Crystal	Symmetry	Method	Refractive index in the long-wavelength limit
Mg2IClF2	P4mm, tetragonal	ML-r2SCAN+rVV10 shifted to the HSE06 gap	1.77